Approximate values from a learned model for known or invented materials (not calculations):

Q: What does ML-r2SCAN+rVV10 with HSE06 band edges give for R-3 Pd20Te7(11-20) on top of C2/m As2Te3(100) (remark: this method failed a lab check)?
A: The n-type Schottky barrier height is 0.3 eV.

Q: What does ML-r2SCAN with HSE06 band edges give for Sb_La in La3AlSb4 [P-43m] (remark: further charges may be stable)?
A: The donor level (0/+) above E_v is 0.3 eV.

Task: estimate the ML-r2SCAN with HSE06 band edges result for Mg on Ba's site in BaMgSbF [P4/nmm] (in the growth that favours it most) (remark: further charges may be stable).
Answer: energy of defect formation with the Fermi level at the gap centre 1.3 eV

Task: estimate the ML-r2SCAN with HSE06 band edges result for interstitial O in LiTaO3 [R3c] (in the growth that favours it most) (remark: further charges may be stable).
Answer: energy of defect formation with the Fermi level at the gap centre 2.9 eV

Q: What does ML-r²SCAN give for melt-quenched amorphous Fe–Hf–C (87 at.% Fe, 7 at.% Hf and 6 at.% C) (remark: a learned potential made the glass; the modulus is about 15% above a fully relaxed glass's)?
A: The modulus of elasticity in tension is 143 GPa.

Q: What does ML-GGA-PBEsol give for Ca9Y4Th3In8Bi6C2 [P-4m2]?
A: The enthalpy of formation is -0.6 eV/atom.

Task: estimate the ML-r2SCAN+rVV10 result for the (10-11) PbGeNi2 surface [R-3m].
Answer: surface energy γ 1.2 J/m2

Task: estimate the ML-r²SCAN result for MgSi [Pnma].
Answer: orientation-averaged linear expansion coefficient α(300 K) 15 10⁻⁶/K

Task: estimate the ML-r²SCAN result for a dilute Co dopant in Zr [P6/mmm].
Answer: solution energy relative to the elemental solute 0.9 eV

Q: What does ML-r²SCAN give for Mn6Si5Ni5Mo [P-43m]?
A: The predicted energy gap is 0.0 eV.

Task: estimate the ML-r2SCAN+rVV10 result for the (51-2) surface of CsBiSeS [C2].
Answer: surface energy γ 0.3 J/m2

Q: What does ML-HSE06 give for Cu2SiF8 [C2/m]?
A: The electronic contribution to the dielectric constant is 2.2.

Task: estimate the ML-r²SCAN result for Zr3Nb on top of ZrO2 (remark: a learned potential made the glass).
Answer: work per unit area to separate the interface without relaxation 4.1 J/m2

Task: estimate the ML-r2SCAN with HSE06 band edges result for the VN/O-terminated diamond(111) contact (remark: this method failed a lab check).
Answer: n-type Schottky barrier height 3.4 eV

Q: What does ML-r2SCAN+rVV10 with HSE06 band edges give for the AgMg(110)/rutile-structured ZnF2(110) interface?
A: The n-type Schottky barrier height is 0.8 eV.

Task: estimate the ML-r2SCAN+rVV10 result for HfSe3 [P2_1/m] (at a temperature of 300 K).
Answer: lattice thermal conductivity without isotope scattering 4 W/(m K)

Task: estimate the ML model of a dielectric-dependent hybrid + spin-orbit coupling result for K0.5Na0.5NbO3/PbTiO3 on SmScO3(001) (remark: this method failed a lab check).
Answer: band offset VBM(K0.5Na0.5NbO3) − VBM(PbTiO3) -1.0 eV

Task: estimate the ML-r²SCAN result for the V3B2/GaN(10-10) contact.
Answer: interfacial energy 2.1 J/m2

Q: What does ML-r²SCAN give for neutral V_Ir in Ho2UZn6SnIr [Pmmn] (Ir-rich conditions)?
A: The formation energy E_f is 2.5 eV.

Q: What does ML-r2SCAN, quasi-harmonic to first order give for LuIrC [P4_2/mmc]?
A: The mean linear thermal expansion coefficient at 300 K from r2SCAN is 6 10⁻⁶/K.

Task: estimate the ML-r2SCANh result for KNaLa2TiVO8 [P4mm].
Answer: electronic contribution to the dielectric constant 4.0

Q: What does ML-r2SCAN+rVV10 give for amorphous Mo29Sb8S54Te9 (remark: a learned potential made the glass)?
A: The gravimetric density is 4.7 g/cm³.

Task: estimate the ML-HSE06 result for Zn2GaSbO6 [R3].
Answer: electronic contribution to the dielectric constant 4.0

Task: estimate the ML-r2SCAN+rVV10 with HSE06 band edges result for V_P in ferroelectric Sn2P2S6 (in the growth limit that most favours this defect) (remark: further charges may be stable).
Answer: energy of defect formation with the Fermi level at the gap centre 1.5 eV